Predictions of a model fitted to DFT for known or invented materials (not first-principles results).

ML-r2SCAN meta-GGA run on Bi3Cd deposited on amorphous ZrO2 (remark: a learned potential made the glass) finished: unrelaxed interfacial separation energy per unit area = 0.31 J m⁻²